Task: estimate the ML-r2SCAN result for hexagonal YPd2Au3 (P6/mmm, #191).
Answer: permittivity at 633 nm (ε1) -5.1